These calculated values have been blurred a little, so none is exact

Within approximate HSE06 hybrid DFT, vacancy-assisted diffusion of substitutional hafnium on yttrium sites in rhombohedral yttrium oxyfluoride [#166] (-2 charge state) is found to have a migration barrier in the (0 0 1) plane of 2.33 eV.
The Na_Sn-N_O complex in romarchite (tin monoxide) was studied in approximate HSE06 hybrid DFT, where its binding energy of the complex (energy cost of separating the pair) for neutral pair from neutral constituents equals -0.91 eV.
The C_i-Sb_Si complex in silicon was studied in approximate HSE06 hybrid DFT, where its binding energy of the complex (energy cost of separating the pair) for Sb_Si¹⁺ + C_i⁰ -> (Sb_Si–C_i)¹⁺ equals 0.01 eV.
Within approximate HSE06 hybrid DFT, O on N's site next to a vacancy of Ga in wurtzite GaN [P63mc] is found to have a (0/1−) defect level above the top of the valence band of 1.24 eV.
Within approximate HSE06 hybrid DFT, the Mg_Si-C_Si complex in alpha-quartz silica [#154] (remark: C_Si–Mg_Si(+2) can rearrange into a lower defect; the host may rearrange around C_Si–Mg_Si(+2); the host may rearrange around C_Si–Mg_Si(+1); C_Si–Mg_Si can rearrange into a lower defect) is found to have a (2+/1+) defect level above the top of the valence band of 0.46 eV.
Within approximate HSE06 hybrid DFT, the Sr_Hf-Sn_Hf complex in monoclinic hafnium oxide [#14] is found to have a binding energy of the complex (energy cost of separating the pair) for Sn_Hf⁰ + Sr_Hf²⁻ -> (Sn_Hf–Sr_Hf)²⁻ of 0.18 eV.
Within approximate r2SCAN meta-GGA, vacancy-assisted diffusion of substitutional magnesium on nickel sites in orthorhombic nickel monosilicide [#62] (remark: 2 of the search's elastic bands or relaxations gave no result, which could hide a lower path) is found to have a barrier to migration in the [0 1 0] direction of 2.42 eV.
The Si_Sc-Mg_Sc complex in cubic scandium oxide was studied in approximate HSE06 hybrid DFT, where its binding energy of the complex (energy cost of separating the pair) for Mg_Sc¹⁻ + Si_Sc¹⁻ -> (Mg_Sc–Si_Sc)²⁻ equals -0.14 eV.
Within approximate r2SCAN meta-GGA, interstitial phosphorus diffusion in β-silicon nitride [#176] (+1 charge state) is found to have a barrier to migration in the [0 0 1] direction of 0.09 eV.
The H_i-F_O complex in zinc oxide was studied in approximate HSE06 hybrid DFT (remark: F_O–H_i(+2) is lower with its parts further apart), where its (2+/0) defect level above the top of the valence band equals 2.97 eV.
Within approximate HSE06 hybrid DFT, the Sr_La-N_O complex in hexagonal lanthanum oxide (remark: the host may rearrange around N_O–Sr_La(+4); N_O–Sr_La(+4) may not be converged) is found to have a (4+/3+) defect level above the top of the valence band of 1.48 eV.
The H_i-V_Si complex in disilicon dinitride oxide [#36] was studied in approximate HSE06 hybrid DFT (remark: the host may rearrange around v_Si–H_i(+1); v_Si can rearrange into a lower defect), where its binding energy of the complex (energy cost of separating the pair) for V_Si⁰ + H_i¹⁺ -> (V_Si–H_i)¹⁺ equals 2.83 eV.
Within approximate HSE06 hybrid DFT, N on O's site next to a vacancy of O in Cu2O [Pn-3m] is found to have a (0/1−) defect level above the top of the valence band of 0.77 eV.
Nb on Ti's site next to interstitial H in rutile TiO2 [P42/mnm] was studied in approximate HSE06 hybrid DFT (remark: sensitive to the host's soft mode), where its binding energy of the complex (energy cost of separating the pair) for Fermi level at the host's own trapped hole's level equals 0.31 eV.
The O_i-H_i complex in ordered Hf0.5Zr0.5O2 [#7] (an ordered alloy) was studied in approximate HSE06 hybrid DFT, where its (2+/1+) defect level above the top of the valence band equals 1.05 eV.
Within approximate HSE06 hybrid DFT, the P_Si-O_C complex in 4H-silicon carbide is found to have a (2+/1+) defect level above the top of the valence band of 1.2 eV.
Within approximate r2SCAN meta-GGA, interstitial palladium diffusion in θ-alumina [#12] (neutral) is found to have a barrier to migration in the [0 1 0] direction of 0.52 eV.
Within approximate HSE06 hybrid DFT, the N_O-Al_Y complex in bixbyite yttrium oxide is found to have a binding energy of the complex (energy cost of separating the pair) for Al_Y⁰ + N_O⁴⁺ -> (Al_Y–N_O)⁴⁺ of 2.43 eV.
Within approximate HSE06 hybrid DFT, Li on Ga's site next to Zn on Ga's site in beta-Ga2O3 [C2/m] is found to have a (2−/3−) defect level above the top of the valence band of 2.36 eV.
The V_Al-Be_Al complex in aluminum arsenide was studied in approximate HSE06 hybrid DFT (remark: Be_Al–v_Al can rearrange into a lower defect; v_Al can rearrange into a lower defect), where its binding energy of the complex (energy cost of separating the pair) for Be_Al¹⁻ + V_Al²⁻ -> (Be_Al–V_Al)³⁻ equals -0.29 eV.
Within approximate HSE06 hybrid DFT, the H_i-Be_Ga complex in gallium antimonide is found to have a binding energy of the complex (energy cost of separating the pair) for neutral pair from neutral constituents of 1.44 eV.
Within approximate HSE06 hybrid DFT, the Ta_W-N_S complex in 2H-tungsten disulfide is found to have a binding energy of the complex (energy cost of separating the pair) for Fermi energy at the valence band edge of 0.5 eV.
N on Se's site next to interstitial H in zinc-blende ZnSe [F-43m] was studied in approximate HSE06 hybrid DFT, where its binding energy of the complex (energy cost of separating the pair) for Fermi energy at the conduction band edge equals 1.1 eV.
Within approximate HSE06 hybrid DFT, the N_O-Ge_Zr complex in m-zirconia (remark: Ge_Zr–N_O(+5) has rearranged away from the named sites) is found to have a binding energy of the complex (energy cost of separating the pair) for Ge_Zr⁰ + N_O⁵⁺ -> (Ge_Zr–N_O)⁵⁺ of 1.54 eV.
Within approximate HSE06 hybrid DFT, the Zn_Al-Mg_Al complex in aluminum nitride is found to have a binding energy of the complex (energy cost of separating the pair) for Mg_Al¹⁻ + Zn_Al⁰ -> (Mg_Al–Zn_Al)¹⁻ of 0.37 eV.
Within approximate r2SCAN meta-GGA, As migration by the vacancy mechanism in TiSi2 [Fddd] (C54, on Si's site, paired with a vacancy of Si) is found to have a barrier to migration in the [3 -1 0] direction of 1.21 eV.
The Li_Be-Li_Be complex in wurtzite beryllium oxide [#186] was studied in approximate HSE06 hybrid DFT, where its binding energy of the complex (energy cost of separating the pair) for Li_Be⁰ + Li_Be¹⁺ -> (Li_Be–Li_Be)¹⁺ equals 0.28 eV.
Within approximate HSE06 hybrid DFT, the Ti_Hf-B_Si complex in hafnium silicate [#141] (remark: the host may rearrange around B_Si–Ti_Hf(+2)) is found to have a binding energy of the complex (energy cost of separating the pair) for Fermi energy at the valence band edge of 0.38 eV.
Within approximate r2SCAN meta-GGA, interstitial zirconium diffusion in tetragonal strontium titanate [#140] (+4 charge state) is found to have a 3D migration barrier of 2.9 eV.
Within approximate HSE06 hybrid DFT, the Se_P-Be_In complex in indium phosphide is found to have a binding energy of the complex (energy cost of separating the pair) for Fermi energy at the valence band edge of 0.48 eV.
Within approximate r2SCAN meta-GGA, Sb migration by the interstitial mechanism in SnO2 [P42/mnm] (rutile, charge +3) is found to have a barrier to migration in the [1 -1 0] direction of 1.44 eV.
The Se_As-B_Ga complex in gallium arsenide was studied in approximate HSE06 hybrid DFT, where its binding energy of the complex (energy cost of separating the pair) for neutral pair from neutral constituents equals -0.13 eV.